Surrogate-model predictions

β-Ta2N(10-10)/orthorhombic AlInN2(010) [wurtzite (10-10)] was studied in ML-predicted r2SCAN+rVV10 (remark: this method failed a lab check: work of separation), where its W_sep equals 3.25 J m⁻².

trigonal Si3N4(10-10)/tetragonal InGaP2(112) [zincblende (110)] was studied in ML-predicted r2SCAN+rVV10, where its W_sep equals 1.67 J m⁻².

Within ML-predicted r2SCAN+rVV10, Pnnm CuSe2(010) on Pm-3m VTc(110) is found to have a W_sep of 3.05 J m⁻².

Pm-3m MgAg(110) on Fd-3m ZrW2(110) was studied in ML-predicted r2SCAN+rVV10, where its W_sep equals 2.94 J m⁻².

Within ML-predicted r2SCAN+rVV10, Pnma YCrO3(110) on P2/c InTaO4(010) is found to have a W_sep of 1.74 J m⁻².

Within ML-predicted r2SCAN+rVV10, cubic ScSe(100)/scheelite-type CaZnF4(101) (remark: this method failed a lab check: work of separation) is found to have a W_sep of 1.08 J m⁻².

Within ML-predicted r2SCAN+rVV10, mullite-type Bi2Al4O9(010)/cubic ZnAl2O4(110) is found to have a W_sep of 1.07 J m⁻².

ZrSi2-type HfGe2(010)/hexagonal Ho(10-10) was studied in ML-predicted r2SCAN+rVV10, where its W_sep equals 3.27 J m⁻².

Within ML-predicted r2SCAN+rVV10, pyrite-type PdAs2(110)/cubic V3Sb(110) is found to have a W_sep of 4.15 J m⁻².

Within ML-predicted r2SCAN+rVV10, trigonal SiO2(10-10)/hexagonal AlN(0001)B is found to have a W_sep of 3.44 J m⁻².

monoclinic Pt3Si(10-1)/tetragonal SnO2(100) was studied in ML-predicted r2SCAN+rVV10 (remark: this method failed a lab check: work of separation), where its W_sep equals 1.39 J m⁻².

Within ML-predicted r2SCAN+rVV10, tetragonal InGaAs2(100) [zincblende (110)]/hexagonal InGaO3(0001) is found to have a W_sep of 1.33 J m⁻².

L12 HfIr3(100)/orthorhombic K2Se3(010) was studied in ML-predicted r2SCAN+rVV10 (remark: this method failed a lab check: work of separation), where its W_sep equals 2.84 J m⁻².

Within ML-predicted r2SCAN+rVV10, fcc Pt(111)/tetragonal Cu2CdSiTe4(110) (remark: this method failed a lab check: work of separation) is found to have a W_sep of 1.82 J m⁻².

Within ML-predicted r2SCAN+rVV10, hexagonal ScB2(11-20)/hexagonal WC(10-10) is found to have a W_sep of 4.3 J m⁻².

Heusler Co2MnSn(110)/zircon-type ZrSiO4(100) was studied in ML-predicted r2SCAN+rVV10 (remark: this method failed a lab check: work of separation), where its W_sep equals 1.28 J m⁻².

cubic LuRh2(100)/rhombohedral RbNdO2(0001) was studied in ML-predicted r2SCAN+rVV10 (remark: this method failed a lab check: work of separation), where its W_sep equals 0.71 J m⁻².

Within ML-predicted r2SCAN+rVV10, Fm-3m HoAs(100) on R3m MoS2(0001) (remark: this method failed a lab check: work of separation) is found to have a W_sep of 0.6 J m⁻².

Within ML-predicted r2SCAN+rVV10, hexagonal Ta4AlC3(0001)/rhombohedral RbDyO2(0001) (remark: this method failed a lab check: work of separation) is found to have a W_sep of 0.48 J m⁻².

Cmcm ZrSi2(010) on I-42d CuAlTe2(001) was studied in ML-predicted r2SCAN+rVV10 (remark: this method failed a lab check: work of separation), where its W_sep equals 1.56 J m⁻².

P4/mmm Ba2Nb5O9(001) on Fm-3m MgO(100) was studied in ML-predicted r2SCAN+rVV10 (remark: this method failed a lab check: work of separation), where its W_sep equals 1.92 J m⁻².

Within ML-predicted r2SCAN+rVV10, pyrite-type PdSb2(111)/trigonal CaMg2Sb2(0001) (remark: this method failed a lab check: work of separation) is found to have a W_sep of 1.65 J m⁻².

a film of Os(0001) on LaB6(111) was studied in ML-predicted r2SCAN+rVV10 (remark: this method has passed no lab check, and failed one on pairs that react), where its W_sep equals 3.18 J m⁻².

fcc Ac(110)/cubic AcH2(110) was studied in ML-predicted r2SCAN+rVV10, where its W_sep equals 1.72 J m⁻².